Machine-learning estimates, not calculations

Q: What does estimated r2SCAN+rVV10 give for NiGe(011) (Pnma) deposited on Sr(10-11) (P63/mmc)?
A: The ideal work of separation is 2.19 J/m².

Q: What does estimated r2SCAN+rVV10 give for CdSe(10-10) (P63mc) deposited on Ba2ZnSb2(010) (Ibam)?
A: The ideal work of separation is 0.63 J/m².

Task: estimate the estimated r2SCAN+rVV10 result for Fm-3m Ni(111) on Pbcn Mo2C(010).
Answer: ideal work of separation 4.39 J/m²

Q: What does estimated r2SCAN+rVV10 give for C2/m NbAs2(001) on Pnma GeS(100) (remark: this method failed a lab check: work of separation)?
A: The ideal work of separation is 1.75 J/m².

Task: estimate the estimated r2SCAN+rVV10 result for Ba3P2O8(0001) (R-3m) deposited on Ca2SnO4(010) (Pbam).
Answer: ideal work of separation 0.83 J/m²

Q: What does estimated r2SCAN+rVV10 give for YSi(111) (Cmcm) deposited on TiSi2(111) (Fddd)?
A: The ideal work of separation is 2.21 J/m².

Q: What does estimated r2SCAN+rVV10 give for P4/mmm CoPt(101) on P63/mmc Ti2AlN(0001)?
A: The ideal work of separation is 5.47 J/m².

Q: What does estimated r2SCAN+rVV10 give for NbO(110) (Pm-3m) deposited on YMg(110) (Pm-3m)?
A: The ideal work of separation is 2.06 J/m².